These calculated values have been blurred a little, so none is exact.

Evaluating the valence band offset ΔE<sub>v</sub> (positive if lower in GeO<sub>2</sub>) for Sr<sub>2</sub>SnS<sub>4</sub> (100) on top of tetragonal GeO<sub>2</sub> (100) with approximate r²SCAN+rVV10 with HSE06 band edges gives about 3.29 eV.
Estimated interfacial work of separation for Pt (111) on top of valentinite-type Sb<sub>2</sub>O<sub>3</sub> (100) (remark: this method failed a lab check: a work of adhesion's change between two substrates) (approximate r²SCAN+rVV10): 1.28 J m-2.
According to approximate hybrid DFT (HSE06), the change in the band discontinuities ΔE<sub>v</sub> and ΔE<sub>c</sub> (In<sub>0.5</sub>Al<sub>0.5</sub>P minus In<sub>0.5</sub>Ga<sub>0.5</sub>P) for scandium incorporated on aluminum, gallium or indium sites at the interface between In<sub>0.5</sub>Al<sub>0.5</sub>P and the In<sub>0.5</sub>Ga<sub>0.5</sub>P(001) substrate (incorporated dose: 1.55x10^14 at/cm2) equals 0.02 eV.
The short answer is that the approximate DFT (r2SCAN) upper-bound estimate of the (0 1 0) in-plane migration energy barrier for palladium diffusing interstitially in HfO<sub>2</sub> (hafnium(IV) oxide) (Pca2<sub>1</sub>, polar orthorhombic, q = +2) is about 2.53 eV.
The table lists the approximate r²SCAN+rVV10 with HSE06 band edges barrier height Φ<sub>Bn</sub> for PtTe (0001) on an AlInAs<sub>2</sub> (112) [zincblende (110)] substrate (remark: this method failed a lab check: a barrier's change between two metals on one substrate) as 0.42 eV.
Approximate r²SCAN (VASP, relaxed) predicts the change in electron Schottky barrier height for the In_Si defect coordinated to 1 Ti and 4 Si at site 4 in plane 2 of Si/a-Ti<sub>0.50</sub>Si<sub>0.50</sub> junction sample 4 to be 0.18 eV.
